- Sc3GaO6 [R-3], Co_Ga: ML-hybrid DFT (HSE06) (remark: further charges may be stable) ε(+/0) − Ev 1.0 eV
- vuorelainenite (MnV2O4), Mo_Mn: ML-r²SCAN with HSE06 band edges (remark: further charges may be stable) ε(+/0) − Ev 1.8 eV
- YSc2In3Se6 [C2/m], Ag_Y: ML-r²SCAN+rVV10 with HSE06 band edges (remark: further charges may be stable) ε(+/0) − Ev 0.0 eV
- BaAc2O4 [R-3m], F_O: ML-hybrid DFT (HSE06) (remark: further charges may be stable) ε(+/0) − Ev 4.4 eV
- SiSe2 [Ibam], Br on Se's site: ML-r²SCAN+rVV10 with HSE06 band edges (remark: further charges may be stable) ε(+/0) − Ev 1.5 eV
- NaGa2AsSe2 [I-4m2], Ga on Na's site: ML-r²SCAN with HSE06 band edges (remark: further charges may be stable) ε(+/0) − Ev 1.2 eV
- Zn2BiInSe5 [Cmc21], La on Zn's site: ML-r²SCAN+rVV10 with HSE06 band edges (remark: further charges may be stable) ε(+/0) − Ev 1.7 eV
- CuGaSe2 [I-42d], Fe_Cu: ML-r²SCAN with HSE06 band edges (remark: further charges may be stable) ε(+/0) − Ev 1.1 eV
- K2NaAgSe2 [Ibam], Na_i: ML-DD-RSH-CAM (remark: further charges may be stable) ε(+/0) − Ev 3.1 eV
- Al3Te5 [P21], F_Te: ML-r²SCAN with HSE06 band edges (remark: further charges may be stable) ε(+/0) − Ev 0.8 eV
- Ag3NbSe2S2 [Cmm2], V_Nb: ML-r²SCAN+rVV10 with HSE06 band edges (remark: further charges may be stable) ε(+/0) − Ev 0.4 eV
- Hg4OS3 [Pmn21], S vacancy: ML-hybrid DFT (HSE06) (remark: further charges may be stable) ε(+/0) − Ev 0.5 eV
- YVTeS [P21/c], Y_V: ML-hybrid DFT (HSE06) (remark: further charges may be stable) ε(+/0) − Ev 0.3 eV
- CeS2 [R-3m], V_S: ML-hybrid DFT (HSE06) (remark: further charges may be stable) ε(+/0) − Ev 1.7 eV
- Mo2O4(As2O7) [Pnma], W_Mo: ML-r²SCAN with HSE06 band edges (remark: further charges may be stable) ε(+/0) − Ev 1.3 eV
- GaN [P63mc], Si_Ga: ML-r²SCAN with HSE06 band edges (remark: further charges may be stable) ε(+/0) − Ev 3.2 eV